Machine-learning estimates, not calculations

Cr(110)/SnO$_2$(101) was studied in ML-predicted r2SCAN+rVV10 (remark: this method failed a lab check: a work of adhesion's change between two substrates), where its W$_{sep}$ equals 3.74 J/m^2. Within ML-predicted r2SCAN+rVV10, P63/mcm Zr5Al3C(10-11) on P63/mmc SrIn2P2(10-10) (remark: this method failed a lab check: work of separation) is found to have a W$_{sep}$ of 1.58 J/m^2. Sr(111)/N-terminated tungsten carbide-structured TaN(10$\bar{1}$2) was studied in ML-predicted r2SCAN+rVV10 (remark: this method has passed no lab check, and failed one on pairs that react), where its W$_{sep}$ equals 2.14 J/m^2. Within ML-predicted r2SCAN+rVV10, the hexagonal Sr(10$\bar{1}$0)/pyrite-type PdAs$_2$(111) interface is found to have a W$_{sep}$ of 2.61 J/m^2. Fm-3m Ir(100) on P6/mmm VB2(10-12) was studied in ML-predicted r2SCAN+rVV10, where its W$_{sep}$ equals 5.7 J/m^2. Within ML-predicted r2SCAN+rVV10, the hexagonal NbB$_2$(0001)/hexagonal Nd(0001) interface is found to have a W$_{sep}$ of 3.57 J/m^2. the cubic LuPd(100)/cubic Li$_2$AgSb(110) interface was studied in ML-predicted r2SCAN+rVV10 (remark: this method failed a lab check: work of separation), where its W$_{sep}$ equals 1.88 J/m^2. Within ML-predicted r2SCAN+rVV10, Cmcm ZrTe5(010) on P63/mmc Ti3SiC2(0001) is found to have a W$_{sep}$ of 2.51 J/m^2. Within ML-predicted r2SCAN+rVV10, the cubic Ir(110)/trigonal GaPO$_4$(10$\bar{1}$2) interface (remark: this method failed a lab check: work of separation) is found to have a W$_{sep}$ of 1.89 J/m^2. Within ML-predicted r2SCAN+rVV10, the tetragonal CuAu(001)/matlockite-type PbBrF(001) interface (remark: this method failed a lab check: work of separation) is found to have a W$_{sep}$ of 0.69 J/m^2. C2/m TiO(201) on P-3m1 SrMg2As2(10-11) was studied in ML-predicted r2SCAN+rVV10 (remark: this method failed a lab check: work of separation), where its W$_{sep}$ equals 1.43 J/m^2. Within ML-predicted r2SCAN+rVV10, Pnma Pd3B(001) on R-3m CaCN2(01-12) (remark: this method failed a lab check: work of separation) is found to have a W$_{sep}$ of 1.05 J/m^2.